Machine-learning estimates, not calculations

compound, functional, remark, result
cementite-type Cr3C(011) covered by cubic Ca(111), surrogate r2SCAN+rVV10, -, work of separation per unit area 2.4 J/m2
hexagonal Cr2AlC(0001) covered by tetragonal Ti5Te4(100), surrogate r2SCAN+rVV10, -, work of separation per unit area 1.8 J/m2
tetragonal HfSiS(001) covered by rhombohedral NiS(02-21), surrogate r2SCAN+rVV10, -, work of separation per unit area 0.7 J/m2
cubic FeRh(110) covered by tetragonal TiAl3(101), surrogate r2SCAN+rVV10, -, work of separation per unit area 3.7 J/m2
rutile-type IrO2(100) covered by AlB2-type ThNi2(10-10), surrogate r2SCAN+rVV10, -, work of separation per unit area 4.6 J/m2
AlB2-type ThNi2(10-11) covered by orthorhombic Y3Ge4(001), surrogate r2SCAN+rVV10, -, work of separation per unit area 2.7 J/m2
defect chalcopyrite ZnAl2Se4(100) covered by hexagonal WS2(0001), surrogate r2SCAN+rVV10, -, work of separation per unit area 0.2 J/m2
cubic LaTe(100) covered by body-centered cubic Li(110), surrogate r2SCAN+rVV10, -, work of separation per unit area 0.7 J/m2
Pm-3m NdCd(110) on C2/c Y2MoO6(010), surrogate r2SCAN+rVV10, this method failed a lab check: work of separation, work of separation per unit area 2.1 J/m2
Fm-3m HfN(100) on Fm-3m GdSb(100), surrogate r2SCAN+rVV10, -, work of separation per unit area 1.8 J/m2
Hf(0001) on GaPO4(01−12) (berlinite structure), surrogate r2SCAN+rVV10, this method failed a lab check: a work of adhesion's change between two substrates, interface separation energy 2.6 J/m2
I4/mmm MoSi2(001) on Pnma GdScO3(001), surrogate r2SCAN+rVV10, this method failed a lab check: work of separation, work of separation per unit area 2.2 J/m2